Source of all values: a machine-learned model estimating the named method's output, not calculations or measurements. Some random noise has been added.

The value we adopt for the surrogate r2SCAN relaxed work of separation (impurity left on the energetically preferred surface) of HfO2(-111) (baddeleyite structure) coated with Sb(0001), with Al at a dose of 1.4e15 cm^-2 at the boundary (remark: not checked against measurements) is 0.64 J/m².
The value we adopt for the surrogate r2SCAN+rVV10 relaxed film-substrate work of separation of the Ag(001)/Sc2O3(110) (bixbyite structure) interface with an amount of F equivalent to 0.31 ML (remark: this method failed a lab check: a work of adhesion's change between two substrates) is 1.4 J/m².
Modelling the interface between Pt(111) and baddeleyite-type HfO2(001) containing 12.3 atoms/nm² of B (remark: not checked against measurements) with surrogate r2SCAN, one finds that the relaxed work of separation (cost per unit area of detaching the film, with the impurity on the more favourable face) is 1.52 J/m2.
For the Sn(100)-on-GaN(10-10) (wurtzite structure) interface carrying O impurities at 1.0e15 cm⁻² (remark: this method failed its lab check), the surrogate r2SCAN+rVV10 relaxed work of separation (cost per unit area of detaching the film, with the impurity on the more favourable face) is 1.7 J/m².
The surrogate r2SCAN+rVV10 prediction for the interfacial work of separation of an overlayer of Cu(001) on FeSi-type CoSi(110) with Cl impurities at 7.4e14 cm⁻² at the buried interface (remark: this method has passed no lab check, and failed one on pairs that react) is 0.50 J/m2.
We consider a film of TiAl(101) on HfO2(-111) (baddeleyite structure) with Mg at 2.3 atoms per nm² at the interface (remark: not checked against measurements), for which the surrogate r2SCAN relaxed work of separation is 0.65 J/m2.
Note on an overlayer of Co(0001) on Mo2C(101) (ζ-Fe2N structure) with a sheet density of 1.2e15 Al atoms per cm² at the buried interface (remark: this method has passed no lab check, and failed one on pairs that react): film-substrate work of separation (including relaxation, with the impurity remaining on the surface where it is more stable) with surrogate r2SCAN+rVV10 is 3.3 J/m2.
